Machine-learning estimates (not calculations):

Gd$_{2}$Cu$_{3}$InS$_{4}$ (No. 72) | ML-HSE06 | estimated lowest direct bandgap: 1.79 eV
TaInMoO7 (I-42d) | ML-r2SCAN | estimated lowest direct bandgap: 3.00 eV
LuRhO$_{3}$ perovskite | ML-BEEF-vdW | estimated lowest direct bandgap: 1.08 eV
Si$_{4}$TeO$_{3}$ (No. 2) | ML-HSE06 | estimated lowest direct bandgap: 1.17 eV
SmBiRuO$_{5}$ (No. 62) | ML-r2SCAN+rVV10 (remark: 4f levels left out) | estimated lowest direct bandgap: 0.49 eV
YGd$_{3}$S$_{6}$ (No. 11) | ML-HSE06 | estimated lowest direct bandgap: 1.80 eV
C$_{28}$H$_{20}$Ti$_{2}$O$_{4}$ (No. 2) | ML-HSE06 | estimated lowest direct bandgap: 3.36 eV
ordered Ba$_{0.875}$Sr$_{0.125}$AgP (No. 15) | ML-r2SCAN+rVV10 | estimated lowest direct bandgap: 0.68 eV
SnAl2Se2S2 (Cccm) | ML-r2SCAN+rVV10 | estimated lowest direct bandgap: 2.25 eV
C$_{11}$H$_{12}$F$_{2}$O$_{2}$ (No. 4) | ML-r2SCAN+rVV10 | estimated lowest direct bandgap: 4.02 eV
Na$_{2}$PtSe$_{2}$ (No. 36) | ML-HSE06 | estimated lowest direct bandgap: 2.35 eV
ZnBeGaPC$_{4}$ (No. 7) | ML-HSE06 | estimated lowest direct bandgap: 2.46 eV
FrSbF$_{6}$ (No. 225) | ML-r2SCAN | estimated lowest direct bandgap: 6.40 eV
Rb2Cu2SnTe4 (Fmm2) | ML-HSE06 | estimated lowest direct bandgap: 1.01 eV
K2Zn3Se4 (Ibam) | ML-HSE06 | estimated lowest direct bandgap: 3.06 eV
InI5Cl6 (P-1) | ML-HSE06 | estimated lowest direct bandgap: 2.18 eV